Estimates, from a fitted model

# ML-estimated Debye temperature θ_D [K]; ML-estimated Young's modulus [GPa]; ML-estimated formation enthalpy [eV/atom]; ML-estimated coefficient of linear thermal expansion [10⁻⁶/K]; ML-estimated mean atomic volume [Å³]
MnZr3 is 281 110 -0.12 9.4 20
Fe3ZnC is 450 231 -0.03 10.2 10.9
ZrSn2Ta5 is 239 170 -0.26 8.2 19.1
Al5Ca2H2O11 is 694 201 -3.12 8.8 9.7
CuCo2Se4 is 254 81 -0.38 11.8 17.5
CuNb4Si is 402 260 -0.31 8.1 16.2
AgSrGe3 is 276 77 -0.32 17.1 22
CeSi3 is 413 150 -0.54 12.2 18.3
ErZn0.9Ag0.1Ga is 311 132 -0.59 14.3 19.9
Y0.0968Cr1.1132Te2 is 204 64 -0.46 12.0 25
TiBi is 218 101 -0.38 12.9 24
Gd2Ni0.53Co0.47B10 is 690 332 -0.54 7.1 9.9
TiAl2Hf3K2O12 is 502 205 -3.36 6.1 12.7
Mo3Ce2Si5 is 376 210 -0.66 9.3 17.6
Mg12Os4La is 305 101 -0.07 13.5 19.9
PtAlEu is 206 87 -1.00 12.1 21